Machine-learning estimates (not calculations):

According to ML-r2SCAN+rVV10, Cl6 Hg3 U1 (C2/c) has a predicted band gap of 0.1 eV.

According to ML-r2SCAN with HSE06's shift, glassy Sb46Sn54 (remark: a learned potential made the glass; this method failed a lab check) has a predicted Tauc gap of 0.3 eV.